Surrogate-model predictions

According to ML-estimated r2SCAN+rVV10, V(110) on Ti-ended Ti5Si3(0001) (Mn5Si3 structure) (remark: this method has passed no lab check, and failed one on pairs that react) has an ideal work of separation (W_sep) of 3.9 J m⁻².
At the ML-estimated r2SCAN+rVV10 level, a film of cubic YZn(100) on cubic Bi₂Ru₂O₇(100) shows a separation work of 6.4 J m⁻².
At the ML-estimated r2SCAN+rVV10 level, a film of cubic YSb(100) on monoclinic As₂S₃(010) (remark: this method failed a lab check: work of separation) shows a separation work of 0.5 J m⁻².
At the ML-estimated r2SCAN+rVV10 level, a film of tetragonal TaAs(101) on orthorhombic Pd₇Se₄(110) shows a separation work of 2.6 J m⁻².
According to ML-estimated r2SCAN+rVV10, a film of cubic TbHg(110) on tetragonal Cu₂HgSiTe₄(110) (remark: this method failed a lab check: work of separation) has a separation work of 1.8 J m⁻².
According to ML-estimated r2SCAN+rVV10, P63/mmc Dy(0001) on Cmcm ZrSi(010) has a separation work of 2.8 J m⁻².
At the ML-estimated r2SCAN+rVV10 level, a film of hexagonal TiB₂(10-11) on cubic ZnGa₂O₄(110) (remark: this method failed a lab check: work of separation) shows a separation work of 1.9 J m⁻².
At the ML-estimated r2SCAN+rVV10 level, P-3m1 SnS2(0001) on P-3m1 CaMg2Sb2(0001) shows a separation work of 0.4 J m⁻².
At the ML-estimated r2SCAN+rVV10 level, a film of tetragonal FeNi(100) on orthorhombic GeS(100) (remark: this method failed a lab check: work of separation) shows a separation work of 2.1 J m⁻².
According to ML-estimated r2SCAN+rVV10, a film of cubic Mo₃Si(110) on cubic GaAs(110) (remark: this method failed a lab check: work of separation) has a separation work of 3.1 J m⁻².
At the ML-estimated r2SCAN+rVV10 level, a film of cubic Li(110) on HfO₂(001) [Pbca] (remark: this method failed a lab check: work of separation) shows a separation work of 1.8 J m⁻².
According to ML-estimated r2SCAN+rVV10, a film of trigonal Sb₂Te(0001) on tetragonal TlInTe₂(100) (remark: this method failed a lab check: work of separation) has a separation work of 0.3 J m⁻².
According to ML-estimated r2SCAN+rVV10, a film of hexagonal LaZn₅(10-10) on cubic GaAs(110) (remark: this method failed a lab check: work of separation) has a separation work of 2 J m⁻².
According to ML-estimated r2SCAN+rVV10, a film of orthorhombic LaRh(010) on orthorhombic Ta₃N₅(001) (remark: this method failed a lab check: work of separation) has a separation work of 2.1 J m⁻².
At the ML-estimated r2SCAN+rVV10 level, Fddd TiGe2(010) on Fm-3m PbS(100) (remark: this method failed a lab check: work of separation) shows a separation work of 0.7 J m⁻².
At the ML-estimated r2SCAN+rVV10 level, R-3 Ba2BiSbO6(01-12) on F-43m InAs(100) shows a separation work of 1 J m⁻².
According to ML-estimated r2SCAN+rVV10, a film of cubic V₃Si(110) on cubic Yb(111) has a separation work of 2.6 J m⁻².
According to ML-estimated r2SCAN+rVV10, Immm CsO(010) on P-3m1 HfSe2(0001) has a separation work of 0.4 J m⁻².
At the ML-estimated r2SCAN+rVV10 level, a film of cubic Ag(100) on triclinic HfZrO₄(001) [baddeleyite (001)] (remark: this method failed a lab check: work of separation) shows a separation work of 0.8 J m⁻².
At the ML-estimated r2SCAN+rVV10 level, Pm-3m LaZn(100) on I-4 Cu2ZnSnS4(100) (remark: this method failed a lab check: work of separation) shows a separation work of 2.9 J m⁻².
According to ML-estimated r2SCAN+rVV10, a film of orthorhombic BaCu₂S₂(100) on cubic CdF₂(110) has a separation work of 1.5 J m⁻².
According to ML-estimated r2SCAN+rVV10, a film of orthorhombic BaNb₂O₆(021) on cubic KH(100) has a separation work of 0.5 J m⁻².
According to ML-estimated r2SCAN+rVV10, a film of monoclinic Pd₅B₂(100) on orthorhombic Si₂N₂O(100) (remark: this method failed a lab check: work of separation) has a separation work of 3 J m⁻².
At the ML-estimated r2SCAN+rVV10 level, I-42m Cu2CdSnTe4(001) on Pa-3 MgSe2(110) shows a separation work of 0.5 J m⁻².
At the ML-estimated r2SCAN+rVV10 level, Sc(0001) bonded to MoC(10−11) (tungsten carbide structure) (remark: this method has passed no lab check, and failed one on pairs that react) shows an ideal work of separation (W_sep) of 3.8 J m⁻².
At the ML-estimated r2SCAN+rVV10 level, a film of cubic Cu(100) on cubic RuAl(110) shows a separation work of 4 J m⁻².
At the ML-estimated r2SCAN+rVV10 level, Re(0001) bonded to HfO₂(111) (baddeleyite structure) (remark: this method failed a lab check: a work of adhesion's change between two substrates) shows an ideal work of separation (W_sep) of 1.5 J m⁻².
According to ML-estimated r2SCAN+rVV10, a film of TaN(10-10) [P-62m] on cubic ThGe(100) has a separation work of 3.1 J m⁻².
According to ML-estimated r2SCAN+rVV10, a film of cubic CoAl(100) on cubic Li₃NbO₄(100) (remark: this method failed a lab check: work of separation) has a separation work of 1.8 J m⁻².
According to ML-estimated r2SCAN+rVV10, a film of orthorhombic HfSi(001) on monoclinic Nb₂O₅(111) (remark: this method failed a lab check: work of separation) has a separation work of 1.8 J m⁻².
According to ML-estimated r2SCAN+rVV10, Cmcm YSi(111) on Pmn21 WTe2(001) has a separation work of 0.8 J m⁻².
At the ML-estimated r2SCAN+rVV10 level, a film of orthorhombic TiB(001) on tetragonal LaSF(001) (remark: this method failed a lab check: work of separation) shows a separation work of 1.8 J m⁻².